All values below are estimates from a machine-learned model of what the named method would give, not calculations or measurements. Some random noise has been added.

The estimated HSE functional places the pair binding energy (neutral defects, > 0 is attractive) for the Cl<sub>Si</sub>–Cr<sub>i</sub> complex in diamond cubic silicon (Fd-3m, cubic) at 2.0 eV.
In the case of antimony at the silicon position paired with hafnium in an interstitial position in sinoite (Si$_2$N$_2$O), the pair binding energy (neutral pair from neutral constituents, energy cost of separating the pair) from estimated HSE is 3.5 eV.
Property: Eb for neutral pair from neutral constituents (positive means attraction); system: H substituting for P paired with a W interstitial defect in zinc-blende GaP (F4̄3m, #216); estimated HSE value: 3.0 eV.
The estimated HSE result for the E_bind for neutral defects (energy released on pairing) of Ru on Al's site next to interstitial Zr in zinc-blende AlAs (F-43m) is 2.2 eV.
According to estimated HSE, the neutral-interstitial binding energy for Cr at an interstitial site added to the BiV complex in diamond-cubic Ge equals 2.4 eV.
The predicted binding energy for neutral pair from neutral constituents (energy released on pairing) for Y_Ca–Sb_F in cubic CaF2, using estimated HSE, is about 3.78 eV.
Property: dopant segregation energy (positive if the dopant prefers the semiconductor interior to every interface site); system: an interface between YPb₂ and Si (001) containing Al on the Si sublattice (remark: an idealized interface); estimated r²SCAN value: about -0.8 eV.
